Approximate values: calculated results with some random noise added.

Density functional theory with approximate DFT-HSE06 puts the energy of segregation to the interface from within Si0.75Ge0.25 for Pb replacing Ge or Si at the interface between Si0.75Ge0.25 and the Si(001) substrate (1.69×10¹⁴ cm⁻²) (remark: the alloy is an ordered stand-in) at about -0.1 eV.
Approximate DFT-r2SCAN puts the energy of segregation to the interface from within Al0.5Ga0.5As for an interstitial fluorine atom at the interface of Al0.5Ga0.5As grown on (001)-oriented GaAs (0.78×10¹⁴ cm⁻²) at about 0.0 eV.
With exchange and correlation described by approximate DFT-r2SCAN, the energy of segregation to the interface from within GaN for Sc replacing Al or Ga at the interface of AlN grown on GaN(0001) (2.85×10¹⁴ cm⁻²) is about -0.06 eV.
In the approximate DFT-r2SCAN description of thallium occupying Ge or Si lattice sites at the interface of germanium on (111)-oriented silicon (1.95×10¹⁴ cm⁻²), the segregation energy relative to bulk germanium is about 0.1 eV.
What does approximate DFT-r2SCAN give for the segregation energy relative to bulk silicon of Ga in place of Ge or Si at the interface of Si0.5Ge0.5 on Si(110) (1.19×10¹⁴ per cm²) (remark: the alloy is an ordered stand-in)? -0.26 eV.
With the approximate DFT-r2SCAN functional, the energy of segregation to the interface from within InP for S in place of As or P at the interface of In0.5Ga0.5As on InP(001) (0.72×10¹⁴ per cm²) works out to about 0.04 eV.
As for H_i at the Si0.5Ge0.5/Si(001) heterointerface (0.84×10¹⁴ cm⁻²) (remark: the alloy is an ordered stand-in), the segregation energy relative to bulk silicon with approximate DFT-r2SCAN comes out at about 0.01 eV.
System: B in place of Al or Ga at the interface of Al0.25Ga0.75N on GaN(0001) (0.71×10¹⁴ per cm²); functional: approximate DFT-r2SCAN; energy of segregation to the interface from within GaN: about 0.1 eV.
According to approximate DFT-r2SCAN, the energy of segregation to the interface from within In0.5Ga0.5P for S in place of As or P at the interface of In0.5Ga0.5P on GaAs(001) (0.78×10¹⁴ per cm²) equals 0.0 eV.
This section concerns C substituting for N at the In0.25Ga0.75N/GaN(0001) heterointerface (2.85×10¹⁴ cm⁻²), whose energy of segregation to the interface from within GaN in approximate DFT-r2SCAN is about -0.24 eV.
We report the approximate DFT-HSE06 energy of segregation to the interface from within GaAs for an interstitial copper atom at the interface of In0.25Ga0.75As grown on (001)-oriented GaAs (1.56×10¹⁴ cm⁻²) as about -0.13 eV.
For O as an interstitial at the interface of Si0.5Ge0.5 on Si(110) (0.6×10¹⁴ per cm²) (remark: the alloy is an ordered stand-in), approximate DFT-r2SCAN gives the energy of segregation to the interface from within Si0.5Ge0.5 as about -0.01 eV.
The approximate DFT-r2SCAN number for the energy of segregation to the interface from within In0.5Ga0.5P of Bi in place of P at the interface of In0.5Al0.5P on In0.5Ga0.5P(001) (1.55×10¹⁴ per cm²) is 0.0 eV.
For Te replacing As or P at the interface of In0.5Ga0.5As grown on InP(001) (1.43×10¹⁴ cm⁻²), the approximate DFT-HSE06 energy of segregation to the interface from within In0.5Ga0.5As is about 0.02 eV.
